Approximate values from a learned model for known or invented materials (not simulated directly):

## K2Ce2SnSe6 (C2/m, no. 12), temperature: 300 K
ML-r2SCAN+rVV10 results
monoisotopic lattice thermal conductivity: 1.29 W/m-K

## TiSi2N4 (P21, no. 4)
ML-r²SCAN results
lattice contribution to the thermal conductivity at 300 K (directional average, single isotope per element, r2SCAN + BTE): 46 W/m-K

## RaGe4O9 (Pm, no. 6)
ML-r²SCAN results
lattice contribution to the thermal conductivity at 300 K (directional average, single isotope per element, r2SCAN + BTE): 2.81 W/m-K

## K2CdGeTe4 (I-42m, no. 121)
ML-r²SCAN results
lattice contribution to the thermal conductivity at 300 K (directional average, single isotope per element, r2SCAN + BTE): 0.94 W/m-K